Task: estimate the ML-r²SCAN result for amorphous Mg55W19Si26 (remark: a learned potential made the glass).
Answer: density 4.61 g/cm³

Q: What does ML-r²SCAN give for Mg8Ag21Be3 (space group R3m)?
A: The plasma frequency is 5.89 eV.

Q: What does an ML model of a dielectric-dependent hybrid+SOC give for the SrHfO3/KNbO3 heterojunction on LSAT(001) (remark: this method failed a lab check)?
A: The electron barrier from the first layer into the second is -3.12 eV.

Task: estimate the ML-r²SCAN result for a (10-11)-oriented hexagonal Ti2Cu3Si surface (space group P6_3/mmc).
Answer: work function 3.95 eV

Task: estimate the ML-r²SCAN+rVV10 result for a (101)-oriented triclinic Nb3Fe7Ir6Pd surface (space group P1).
Answer: surface energy 2.87 J/m2

Task: estimate the ML-r²SCAN+rVV10 result for AgSbOS (space group R3m).
Answer: electron effective mass 0.46 m_e

Task: estimate the ML-HSE06+SOC result for the In0.25Ga0.75As0.1875P0.8125/AlGaSb (Al fraction 0.6875) heterojunction on GaSb(001) (remark: this method failed a lab check).
Answer: hole barrier from the first layer into the second -0.20 eV

Q: What does ML-r²SCAN give for NbRu on a-HfSiO4 (remark: a learned potential made the glass; this method failed a lab check)?
A: The effective work function is 4.25 eV.

Task: estimate the ML-r²SCAN+rVV10, without spin-orbit coupling, averaged at 300 K, over all directions result for triclinic Pr6OsBr10 (space group P-1).
Answer: mean hole mass 2.61 mₑ

Task: estimate the ML-r²SCAN result for orthorhombic Rb5Zr2F13 (space group Pmn2_1).
Answer: electronic permittivity by r2SCAN 2.11

Task: estimate the ML-HSE result for Nb_W in triclinic Cu2WO4 (space group P-1) (remark: further charges may be stable).
Answer: transition level above valence band (0/-1) 0.65 eV

Task: estimate the ML-r²SCAN result for orthorhombic Li2Ba3Pb5 (space group Immm).
Answer: plasma frequency 2.53 eV